Estimated by a model fitted to DFT

cubic Ca(100)/tetragonal RuO$_2$(101) | estimated r²SCAN+rVV10 | W$_{sep}$ 3.8 J/m2
cubic NiAl(110)/cubic InAs(110) | estimated r²SCAN+rVV10 (remark: this method failed a lab check: work of separation) | W$_{sep}$ 1.3 J/m2
tetragonal PdHg(111)/tetragonal Nb$_5$Si$_3$(101) | estimated r²SCAN+rVV10 | W$_{sep}$ 3.3 J/m2
tetragonal Ni$_2$B(110)/hexagonal NiAs(10$\bar{1}$0) | estimated r²SCAN+rVV10 | W$_{sep}$ 3.2 J/m2
trigonal La$_2$O$_3$(0001)/monoclinic Ga$_2$Se$_3$(010) | estimated r²SCAN+rVV10 | W$_{sep}$ 0.8 J/m2
cubic Th(100)/rhombohedral ZnTiO$_3$(0001) | estimated r²SCAN+rVV10 (remark: this method failed a lab check: work of separation) | W$_{sep}$ 2.3 J/m2
tetragonal Ti$_5$Se$_4$(100)/cubic Fe(110) | estimated r²SCAN+rVV10 | W$_{sep}$ 2.3 J/m2
cubic HoRh(100)/monoclinic In$_2$Ge$_2$O$_7$(010) | estimated r²SCAN+rVV10 (remark: this method failed a lab check: work of separation) | W$_{sep}$ 3.4 J/m2
Fd-3m HfMo2(111) on F-43m InSb(100) | estimated r²SCAN+rVV10 (remark: this method failed a lab check: work of separation) | W$_{sep}$ 3.1 J/m2
P63/mcm Hf5Al3N(10-10) on Pm-3m SrTl(110) | estimated r²SCAN+rVV10 | W$_{sep}$ 2 J/m2
tetragonal W$_2$B(211)/cubic PbS(100) | estimated r²SCAN+rVV10 (remark: this method failed a lab check: work of separation) | W$_{sep}$ 2.4 J/m2
Fm-3m Cu(100) on R-3m KHoS2(10-11) | estimated r²SCAN+rVV10 (remark: this method failed a lab check: work of separation) | W$_{sep}$ 0.9 J/m2
Au(001)/MgF$_2$(101) (rutile type) | estimated r²SCAN+rVV10 (remark: this method failed a lab check: a work of adhesion's change between two substrates) | W$_{sep}$ 0.5 J/m2
tetragonal MoO$_2$(001)/tetragonal Ta$_5$Si$_3$(211) | estimated r²SCAN+rVV10 | W$_{sep}$ 2.7 J/m2
cubic Mo(110)/orthorhombic Pd$_3$S(110) | estimated r²SCAN+rVV10 | W$_{sep}$ 3.9 J/m2
R-3m CuAlO2(01-12) on Fm-3m LaN(100) | estimated r²SCAN+rVV10 | W$_{sep}$ 1 J/m2
tetragonal Ta$_5$Si$_3$(110)/hexagonal ThNi$_2$(10$\bar{1}$1) | estimated r²SCAN+rVV10 | W$_{sep}$ 3.8 J/m2
tetragonal ZrSiSe(001)/monoclinic ZnAs$_2$(100) | estimated r²SCAN+rVV10 (remark: this method failed a lab check: work of separation) | W$_{sep}$ 0.3 J/m2
P63/mmc Ti(10-11) on P4/mmm MnIr(110) | estimated r²SCAN+rVV10 | W$_{sep}$ 5.1 J/m2
orthorhombic Bi$_2$TeO$_5$(100)/tetragonal Ag$_2$ZnSnS$_4$(001) | estimated r²SCAN+rVV10 | W$_{sep}$ 0.5 J/m2
cubic TiTc(111)/orthorhombic GeS(100) | estimated r²SCAN+rVV10 (remark: this method failed a lab check: work of separation) | W$_{sep}$ 3.6 J/m2
cubic PdCu$_3$(100)/tetragonal BaNb$_4$O$_6$(100) | estimated r²SCAN+rVV10 | W$_{sep}$ 2.6 J/m2
tetragonal In(001)/orthorhombic RuSb$_2$(110) | estimated r²SCAN+rVV10 (remark: this method failed a lab check: work of separation) | W$_{sep}$ 1.3 J/m2
cubic TlBr(100)/tetragonal TmOI(001) | estimated r²SCAN+rVV10 | W$_{sep}$ 0.2 J/m2
Fddd TiGe2(010) on Cmcm YSi(001) | estimated r²SCAN+rVV10 | W$_{sep}$ 1.9 J/m2
tetragonal W$_5$Si$_3$(100)/tetragonal Pa(101) | estimated r²SCAN+rVV10 | W$_{sep}$ 4 J/m2
TiSi$_2$(001) [Cmcm]/trigonal Ag$_2$BaS$_2$(10$\bar{1}$1) | estimated r²SCAN+rVV10 (remark: this method failed a lab check: work of separation) | W$_{sep}$ 1 J/m2
Pnma BaH2(001) on I-4 BPO4(100) | estimated r²SCAN+rVV10 | W$_{sep}$ 0.7 J/m2
Fd-3m LaPt2(111) on R-3m Sb2Te3(0001) | estimated r²SCAN+rVV10 (remark: this method failed a lab check: work of separation) | W$_{sep}$ 1.5 J/m2
Pm-3m SrTl(110) on Fm-3m Ag(111) | estimated r²SCAN+rVV10 | W$_{sep}$ 1.6 J/m2
cubic ErAs(100)/orthorhombic Rh$_2$S$_3$(100) | estimated r²SCAN+rVV10 (remark: this method failed a lab check: work of separation) | W$_{sep}$ 1.3 J/m2
Pm-3m LaZn(100) on Pna21 MgGeN2(010) | estimated r²SCAN+rVV10 (remark: this method failed a lab check: work of separation) | W$_{sep}$ 2.8 J/m2